| compound | functional | remark | n-SBH [eV] |
|---|---|---|---|
| Fm-3m ThN(100)/Pbca ZnAs(100) contact | ML-r²SCAN+rVV10 with HSE06 band edges | this method failed a lab check | 0.64 |